K2NaRhI6 in P-3m1 by ML-r2SCAN+rVV10 -> electron effective mass m* 1.0 m_0
Mg2CuS3F3 in P42_12 by ML-r²SCAN -> heat of formation -2.1 eV/atom